Surrogate-model predictions for real and hypothetical materials (not calculations).

When amorphous Co88B7Y5 is calculated with ML-r2SCAN meta-GGA (remark: a learned potential made the glass; the modulus is about 15% above a fully relaxed glass's), the Young's modulus is 141 GPa.

We ran ML-r2SCAN+rVV10 on a-B0.381C0.238N0.381:H (37 at.% H, ρ = 2.722 g/cm³) (remark: a learned potential made the glass) and found that its Young's modulus is 415 GPa.

When a-Si-B-O-N (cation ratio Si:B = 94:6, N/(N+O) = 0.07) is calculated with ML-r2SCAN+rVV10 (remark: a learned potential made the glass), the Young's modulus is 74 GPa.

We ran ML-r2SCAN+rVV10 on a-Ge–Se–S (24 at.% Ge, 42 at.% Se and 34 at.% S) (remark: a learned potential made the glass) and found that its Young's modulus is 12.5 GPa.

We ran ML-r2SCAN+rVV10 on a-Si–As–Te (41 at.% Si, 7 at.% As and 52 at.% Te) (remark: a learned potential made the glass) and found that its Young's modulus is 22.4 GPa.

When Zr–W metallic glass (65 at.% Zr and 35 at.% W) is calculated with ML-r2SCAN meta-GGA (remark: a learned potential made the glass; the modulus is about 15% above a fully relaxed glass's), the Young's modulus is 87 GPa.

We ran ML-r2SCAN+rVV10 on a-Si0.69Al0.22P0.09Ox (remark: a learned potential made the glass) and found that its Young's modulus is 70 GPa.

We ran ML-r2SCAN+rVV10 on amorphous As28S57Se15 (remark: a learned potential made the glass) and found that its Young's modulus is 12.8 GPa.

We ran ML-r2SCAN+rVV10 on a-Sc0.4Hf0.36Si0.24Ox (remark: a learned potential made the glass) and found that its Young's modulus is 120 GPa.

We ran ML-r2SCAN+rVV10 on a-Y-Ti-Zr-Sr-O-N (cation ratio Y:Ti:Zr:Sr = 37:30:19:14, N/(N+O) = 0.29) (remark: a learned potential made the glass) and found that its Young's modulus is 110 GPa.

We ran ML-r2SCAN+rVV10 on a-HfZrTaOx (Hf:Zr:Ta = 86:8:6) (remark: a learned potential made the glass) and found that its Young's modulus is 148 GPa.

When a-Si0.912C0.088:H (43 at.% H, ρ = 2.564 g/cm³) is calculated with ML-r2SCAN+rVV10 (remark: a learned potential made the glass), the Young's modulus is 129 GPa.

When a-Sn–Si–Se (6 at.% Sn, 26 at.% Si and 68 at.% Se) is calculated with ML-r2SCAN+rVV10 (remark: a learned potential made the glass), the Young's modulus is 13.3 GPa.

We ran ML-r2SCAN+rVV10 on a-Ge–Si–Te–Se (14 at.% Ge, 23 at.% Si, 8 at.% Te and 55 at.% Se) (remark: a learned potential made the glass) and found that its Young's modulus is 15.9 GPa.

We ran ML-r2SCAN+rVV10 on amorphous Nb oxynitride with 65% N (remark: a learned potential made the glass) and found that its Young's modulus is 132 GPa.

We ran ML-r2SCAN+rVV10 on a-In0.56Sr0.35Zr0.09Ox (remark: a learned potential made the glass) and found that its Young's modulus is 81 GPa.

When amorphous Ti39Nb32La29 oxide is calculated with ML-r2SCAN+rVV10 (remark: a learned potential made the glass), the Young's modulus is 91 GPa.

We ran ML-r2SCAN+rVV10 on a-Si0.602C0.253N0.145:H (17 at.% H, ρ = 2.372 g/cm³) (remark: a learned potential made the glass) and found that its Young's modulus is 148 GPa.

When a-Sb–Se–S (23 at.% Sb, 30 at.% Se and 47 at.% S) is calculated with ML-r2SCAN+rVV10 (remark: a learned potential made the glass), the Young's modulus is 16.6 GPa.

When a-Nb0.57Zr0.33W0.1Ox is calculated with ML-r2SCAN+rVV10 (remark: a learned potential made the glass), the Young's modulus is 77 GPa.

We ran ML-r2SCAN+rVV10 on a-Si0.62Ca0.2P0.18Ox (remark: a learned potential made the glass) and found that its Young's modulus is 59 GPa.

We ran ML-r2SCAN+rVV10 on a-Mg0.55Zr0.34Si0.11Ox (remark: a learned potential made the glass) and found that its Young's modulus is 126 GPa.

When a-Hf-Na-O-N (cation ratio Hf:Na = 86:14, N/(N+O) = 0.33) is calculated with ML-r2SCAN+rVV10 (remark: a learned potential made the glass), the Young's modulus is 142 GPa.

We ran ML-r2SCAN+rVV10 on a-Ge–Te–S (5 at.% Ge, 65 at.% Te and 30 at.% S) (remark: a learned potential made the glass) and found that its Young's modulus is 18.1 GPa.